* amorphous Ta$_{0.83}$Hf$_{0.13}$La$_{0.04}$O$_{2.395}$: ML-r2SCAN+rVV10 (remark: a learned potential made the glass) E$_{form}$ -3.14 eV/atom
* amorphous Ge$_{19}$Se$_{26}$Sn$_{37}$Te$_{18}$: ML-r2SCAN+rVV10 (remark: a learned potential made the glass) E$_{form}$ -0.10 eV/atom
* amorphous Sn$_{0.45}$Al$_{0.37}$Zn$_{0.18}$O$_{1.635}$: ML-r2SCAN+rVV10 (remark: a learned potential made the glass) E$_{form}$ -2.23 eV/atom
* amorphous In$_{0.55}$B$_{0.21}$Mg$_{0.16}$Zn$_{0.08}$O$_{1.38}$: ML-r2SCAN+rVV10 (remark: a learned potential made the glass) E$_{form}$ -2.09 eV/atom
* amorphous S$_{32}$Sb$_{43}$Se$_{25}$: ML-r2SCAN+rVV10 (remark: a learned potential made the glass) E$_{form}$ -0.18 eV/atom
* amorphous Co67B19W14: ML-r²SCAN (remark: a learned potential made the glass) E$_{form}$ 0.10 eV/atom
* amorphous Ge$_{21}$S$_{43}$Sn$_{11}$Te$_{25}$: ML-r2SCAN+rVV10 (remark: a learned potential made the glass) E$_{form}$ -0.19 eV/atom
* amorphous Y$_{0.68}$Li$_{0.32}$O$_{x}$N$_{y}$ (N/(N+O) = 0.5): ML-r2SCAN+rVV10 (remark: a learned potential made the glass) E$_{form}$ -2.33 eV/atom
* amorphous Ag$_{8}$Se$_{10}$Ti$_{82}$: ML-r2SCAN+rVV10 (remark: a learned potential made the glass) E$_{form}$ -0.16 eV/atom
* amorphous Ge$_{19}$In$_{19}$Sb$_{20}$Se$_{42}$: ML-r2SCAN+rVV10 (remark: a learned potential made the glass) E$_{form}$ -0.22 eV/atom
* amorphous In$_{0.49}$Al$_{0.21}$La$_{0.16}$Ga$_{0.14}$O$_{1.5}$: ML-r2SCAN+rVV10 (remark: a learned potential made the glass) E$_{form}$ -2.44 eV/atom
* amorphous Al$_{0.46}$Hf$_{0.34}$Y$_{0.2}$O$_{x}$N$_{y}$ (N/(N+O) = 0.09): ML-r2SCAN+rVV10 (remark: a learned potential made the glass) E$_{form}$ -3.34 eV/atom
* amorphous B38Zr32S30 oxynitride with 50% N: ML-r2SCAN+rVV10 (remark: a learned potential made the glass) E$_{form}$ -1.85 eV/atom
* amorphous As$_{15}$Ge$_{46}$S$_{5}$Sb$_{34}$: ML-r2SCAN+rVV10 (remark: a learned potential made the glass) E$_{form}$ 0.13 eV/atom
* amorphous Co63Te18Ta19: ML-r²SCAN (remark: a learned potential made the glass) E$_{form}$ 0.04 eV/atom
* amorphous In62La27Zn11 oxide: ML-r2SCAN+rVV10 (remark: a learned potential made the glass) E$_{form}$ -2.28 eV/atom
* amorphous Zn$_{0.72}$Ti$_{0.15}$Si$_{0.13}$O$_{1.28}$: ML-r2SCAN+rVV10 (remark: a learned potential made the glass) E$_{form}$ -2.13 eV/atom
* amorphous Si$_{0.46}$Al$_{0.37}$Bi$_{0.17}$O$_{1.73}$: ML-r2SCAN+rVV10 (remark: a learned potential made the glass) E$_{form}$ -2.79 eV/atom
* 72.6ZrO₂-11.7Ga₂O₃-15.6GeO₂ glass (mol%): ML-r2SCAN+rVV10 (remark: a learned potential made the glass) E$_{form}$ -3.09 eV/atom
* amorphous C67H33 at 1.680 g/cm³: ML-r2SCAN+rVV10 (remark: a learned potential made the glass) E$_{form}$ 0.22 eV/atom
* amorphous As$_{13}$Ge$_{6}$Sb$_{31}$Te$_{50}$: ML-r2SCAN+rVV10 (remark: a learned potential made the glass) E$_{form}$ 0.05 eV/atom
* amorphous Si$_{23}$Te$_{77}$: ML-r2SCAN+rVV10 (remark: a learned potential made the glass) E$_{form}$ 0.05 eV/atom
* amorphous Hf$_{0.68}$Sr$_{0.23}$Y$_{0.09}$O$_{x}$N$_{y}$ (N/(N+O) = 0.5): ML-r2SCAN+rVV10 (remark: a learned potential made the glass) E$_{form}$ -2.61 eV/atom
* amorphous Fe$_{30}$Mg$_{53}$Zr$_{17}$: ML-r²SCAN (remark: a learned potential made the glass) E$_{form}$ 0.15 eV/atom
* amorphous Hf$_{0.76}$B$_{0.17}$P$_{0.07}$O$_{1.95}$: ML-r2SCAN+rVV10 (remark: a learned potential made the glass) E$_{form}$ -3.46 eV/atom
* amorphous Ge26Sb15Se37Te22: ML-r2SCAN+rVV10 (remark: a learned potential made the glass) E$_{form}$ -0.09 eV/atom
* amorphous Ge$_{0.94}$Sr$_{0.06}$O$_{1.94}$: ML-r2SCAN+rVV10 (remark: a learned potential made the glass) E$_{form}$ -1.79 eV/atom
* amorphous Mg$_{22}$Zr$_{78}$: ML-r²SCAN (remark: a learned potential made the glass) E$_{form}$ 0.15 eV/atom
* amorphous Nb$_{0.72}$Y$_{0.28}$O$_{2.22}$: ML-r2SCAN+rVV10 (remark: a learned potential made the glass) E$_{form}$ -3.13 eV/atom
* amorphous Hf$_{0.84}$La$_{0.16}$O$_{x}$N$_{y}$ (N/(N+O) = 0.22): ML-r2SCAN+rVV10 (remark: a learned potential made the glass) E$_{form}$ -3.28 eV/atom
* amorphous Ge$_{12}$Sb$_{40}$Se$_{23}$Si$_{25}$: ML-r2SCAN+rVV10 (remark: a learned potential made the glass) E$_{form}$ 0.02 eV/atom
* amorphous Sr63H37 at 1.707 g/cm³: ML-r2SCAN+rVV10 (remark: a learned potential made the glass) E$_{form}$ -0.41 eV/atom